Wherever a method is named below, the value is a machine-learned estimate of what it would give, not a calculation or measurement. Some random noise has been added.

This section concerns substitutional Sb in the interfacial region of ZrRh3/Si(001) (remark: an idealized interface), whose segregation energy per atom (most stable interface position minus a position inside the semiconductor) in ML-r2SCAN is -0.6 eV.
With exchange and correlation described by ML-r2SCAN, the segregation energy (minimum dopant energy over interface sites minus its energy within the semiconductor) for an interstitial Au atom at the plane of contact between amorphous Nb2O5 and Si(001) (remark: an idealized interface; a learned potential made the glass) is -3.19 eV.
If ML-r2SCAN is used for substitutional Al at the buried interface of Nb3Ge-covered SiGe(110) (remark: an idealized interface), the resulting segregation energy per atom (most stable interface position minus a position inside the semiconductor) is -0.9 eV.
For substitutional In at the interface of Ge(001) with an overlayer of NiAs2 (remark: an idealized interface), we find the ML-r2SCAN segregation energy (dopant energy at the best interface site minus that inside the semiconductor) to be -0.7 eV.
According to ML-r2SCAN, the dopant segregation energy (positive if the dopant prefers the semiconductor interior to every interface site) for the F_i defect placed at the AuGa (relaxed from COD 9008926)-on-Ge(110) interface (remark: an idealized interface) equals about -1.4 eV.
The ML-r2SCAN functional places the segregation energy per atom (most stable interface position minus a position inside the semiconductor) for AuSn (relaxed from COD 1510301) on Si(001) with the S interstitial at the interface (remark: an idealized interface) at -3.9 eV.
Turning to an interface between amorphous Y0.8Ta0.2O1.7 and SiGe3(001) containing an interstitial Ag atom (remark: an idealized interface; a learned potential made the glass), the ML-r2SCAN segregation energy (best interface site versus semiconductor bulk, negative values favour pile-up) amounts to -0.91 eV.
We consider one As atom in place of a host Si atom at the boundary between SiGe(110) and a film of V3Ge (remark: an idealized interface), for which the ML-r2SCAN interface segregation energy is -1.06 eV.
Method: ML-r2SCAN; property: bulk-to-interface segregation energy; structure: a substitutional N atom at the boundary between Si(001) and a film of NiGe (remark: an idealized interface); value: -2.16 eV.
For a system consisting of the Sc5Si3 (Mn5Si3 type)/Si(111) heterointerface hosting the Ru_i defect (remark: an idealized interface), the ML-r2SCAN interface segregation energy (lowest-energy interface site minus semiconductor bulk site) is -3.3 eV.
Method: ML-r2SCAN; property: interfacial segregation energy; structure: an interstitial Zr atom where ZrW2 meets Si(001) (remark: an idealized interface); value: -3.53 eV.
